Properties predicted by machine learning for possibly hypothetical materials.

Calculations on CaCdTe2 (calcium cadmium telluride) in P-421m, tetragonal with ML-r2SCAN meta-GGA yield a cohesive energy (E_coh) of 3.08 eV per atom.
With ML-r2SCAN meta-GGA, we obtain for Sc6Ni7Mo16 in Fm-3m a cohesive energy (E_coh) of 5.18 eV per atom.